# Output of a DFT surrogate (not first-principles results)

| crystal | symmetry | system | method | remark | result |
|---|---|---|---|---|---|
| ordered Ga0.25Al0.75P | P-43m | - | ML-r2SCAN | - | mean linear thermal expansion at 300 K 3.9 ppm/K |
| ordered Sn0.5Si0.5OF2 | Cmme | - | ML-r2SCAN+rVV10 | - | predicted band gap 3.91 eV |
| BaGd4O7 (barium gadolinium oxide) | C2/c | (31-1) face | ML-r2SCAN | - | surface energy 0.82 J/m2 |
| KSr3Tl4 intermetallic | Im-3m | (110) face | an ML model of the study of adsorption in HSE06+D4 (starting from r2SCAN's structures) | - | adsorption energy of H by HSE06+D4 -0.37 eV |
| Ag4ZnGe2S7 | Cc | Ag_Zn + Zn_Ag antisite pair, charge: 0 | ML-r2SCAN | - | energy to exchange two nearby atoms 0.24 eV |
| In0.375Ga0.625As0.8125Sb0.1875/InxAl1−xP (x = 0.6875), (110) orientation, at the in-plane lattice constant of Al0.4375In0.5625As | - | - | ML-HSE06+SOC | this method failed a lab check | electron barrier from the first layer into the second 0.48 eV |
| glassy zinc indium tungsten oxide (Zn0.6In0.26W0.14O1.41) | - | - | ML-r2SCAN+rVV10 | a learned potential made the glass | Young's modulus 87 GPa |
| MgAg14In intermetallic | Amm2 | - | ML-r2SCAN | - | plasma frequency 6.95 eV |